# Properties predicted by machine learning for real and hypothetical materials (not simulated directly)

| crystal | theory | remark | electron barrier [eV] |
|---|---|---|---|
| Y$_{0.9}$Ca$_{0.1}$O$_{1.45}$ deposited on silicon | ML-r²SCAN with hybrid band edges | a learned potential made the glass; this method failed a lab check | 1.57 |
| La$_{0.7}$Si$_{0.3}$O$_{1.65}$ deposited on InGaAs$_{2}$ | ML-r²SCAN with hybrid band edges | a learned potential made the glass; this method failed a lab check | 3.28 |